Estimates, from a fitted model

For each compound: ML-estimated bandgap [eV]; ML-estimated shear modulus [GPa]; ML-estimated enthalpy of formation [eV/atom]; ML-estimated linear thermal expansion coefficient [ppm/°C]; ML-estimated θ_D [K]
Ag4.6Ba6Sn2.4S16 is 2.1, 22, -1.27, 15, 227
AgHfN2 is 1.8, 71, -0.85, 7.5, 341
TlYbTe2 is 0.8, 17, -1.06, 17, 141
La2Al0.0264Ga0.3036SbS5 is 1.9, 25, -1.67, 13, 258
orthorhombic Yb$_4$S$_3$O$_4$ (#38) is 2.4, 42, -2.91, 13, 292
Ta$_3$RbTi$_2$O$_{12}$ is 3.3, 67, -3.09, 5.1, 411
Dy$_3$Mg$_{0.475}$Ba$_{0.025}$SiS$_7$ is 2.7, 34, -1.89, 11, 305
PAu6S5Cl is 1.9, 10, -0.13, 17, 127
Cs2As2PdSe6 is 1.3, 7.5, -0.60, 27, 136
Al$_{0.61}$In$_{0.39}$As is 1.8, 36, -0.48, 5.1, 313
Rb$_4$Te$_2$PbI$_{14}$ is 1.4, 6.1, -0.79, 38, 107
cubic VTl$_3$LiTe$_4$ (#215) is 0.9, 7.6, -0.43, 20, 110
SbP is 0.8, 28, -0.04, 10, 253
monoclinic La$_4$TiSe$_4$O$_4$ (#12) is 0.47, 35, -2.94, 13, 273
GdEuO$_3$ is 3.7, 65, -3.62, 9, 374
ZnIn2Se3.74Te0.26 is 1.8, 19, -0.70, 9, 206
In$_{0.18}$Ba$_{0.55}$Sb$_{0.45}$Te$_{0.82}$ is 0.8, 15, -1.16, 15, 157
In$_{11}$CdAs$_3$Se$_{13}$ is 1.4, 17, -0.58, 9, 188
P21/m Ca2ZnSbN is 1.0, 37, -0.90, 15, 320
CuAs$_{0.9}$F$_{0.1}$S$_2$ is 1.6, 25, -0.28, 12, 288
PtGeSe$_{0.9}$S$_{0.1}$ is 0.8, 66, -0.62, 9, 315
Mg$_{0.96}$Zn$_{0.04}$O is 7.4, 120, -3.08, 12, 906
Ce$_{0.04}$Y$_{0.96}$Cl$_3$O$_6$ is 3.7, 13, -0.88, 27, 240
Ba0.21Sr1.79ZnWO6 is 3.6, 56, -2.72, 11, 364